Calculated results with some random noise added

hafnon, HfSiO4, nearest-neighbour pair of an empty Hf lattice site and substitutional Ti on the Hf site; approximate HSE06 (remark: Ti_Hf–v_Hf(-4) may not be converged); position of the -2/-4 level above the VBM 2.48 eV
wurtzite AlN, substitutional Li on the Al site with a single Hf atom replacing Al as its nearest neighbour; approximate HSE06 (remark: at or just beyond a band edge in HSE06); -1/-2 level relative to the VBM 6.34 eV
monoclinic HfO2, Sr_Hf-Sr_Hf complex; approximate HSE06 (remark: the host may rearrange around Sr_Hf–Sr_Hf(+1); a lower state of Sr_Hf–Sr_Hf(+1) may be missing; the host may rearrange around Sr_Hf–Sr_Hf(0)); transition level above valence band (+1/0) 0.27 eV
crystalline InGaZnO4, with Ga and Zn ordered in rows, 1NN complex of Zn occupying one Ga site with the V_In defect; approximate HSE06 (remark: Zn_Ga–v_In(-4) can rearrange into a lower defect; Zn_Ga–v_In(-4) may not be converged; Zn_Ga–v_In can rearrange into a lower defect); transition level above valence band (-3/-4) 1.87 eV
α-Al2O3 (R-3c), C on Al's site next to C on Al's site; approximate HSE06; +3/+2 charge-state transition energy above the VBM 0.06 eV